Machine-learning estimates, not calculations

compound	method	remark	work of separation [J/m²]
H-phase Ti$_{2}$AlN(0001)/cubic CdS(110) junction	surrogate r2SCAN+rVV10	this method failed a lab check: work of separation	2.8
R-3c Ni3C(10-14) on P21/m HfSe3(001)	surrogate r2SCAN+rVV10	this method failed a lab check: work of separation	1.9
I4/mcm Ta2Si(101) on P63/mcm Hf5Ge3(10-11)	surrogate r2SCAN+rVV10	-	4.2
hexagonal Zr(10-10)/orthorhombic BaCeO$_{3}$(010) junction	surrogate r2SCAN+rVV10	this method failed a lab check: work of separation	2.2
tetragonal Sn(100)/cubic MgAu(110) junction	surrogate r2SCAN+rVV10	-	1.3
cubic YP(100)/tetragonal Sn(100) junction	surrogate r2SCAN+rVV10	-	0.9
monoclinic Pd$_{5}$B$_{2}$(100)/rhombohedral MgPSe$_{3}$(0001) junction	surrogate r2SCAN+rVV10	this method failed a lab check: work of separation	1
monoclinic Ag$_{2}$SiS$_{3}$(001)/rhombohedral Th$_{3}$N$_{4}$(0001) junction	surrogate r2SCAN+rVV10	-	0.7